{"compound": "MoH5CN4F", "space_group": "P2_1/c", "method": "ML-r2SCAN+rVV10 shifted to the HSE06 gap", "direct absorption edge (α = 10 μm⁻¹) [eV]": 3.57}
{"compound": "Ti10Cd2SbB16", "space_group": "P3m1", "method": "ML-PBEsol", "crystallographic density D_x [g/cm^3]": 5.56}
{"compound": "WO3", "space_group": "Pnma", "system": "substitutional aluminum on the tungsten site", "method": "ML-r2SCAN, against HSE06's band edges", "deepest defect transition level, from the nearer of the VBM and CBM [eV]": 1.29}
{"compound": "Zr5TaSb2", "space_group": "Pm", "method": "ML-r²SCAN", "imaginary dielectric function ε_2(633 nm)": 21.0}